Estimates, from a fitted model

Table. ML-estimated bulk modulus K [GPa].
Cs3AlS3 (P2_1/c): 17.3
TbTaNbMo: 126
SmPt2Ge2: 141
Ti2.18Mn0.82 (P6_3/mmc): 125
Eu2Ge2O7: 123
H2Ni4O9Si2 (Cmc2_1): 116
AlNiN: 183
HgSiTeO6: 132
Rb1.98Ag0.02S3: 16.9
BaLi2Te2: 29.5
Pr3Fe6O14: 146
CoCuO6Sr3: 119
Ba2FeMo0.23W0.77O6: 139
Ca2FeGePd3: 92
MnSnS3: 42.2
Er2Sr6Ge4O17: 100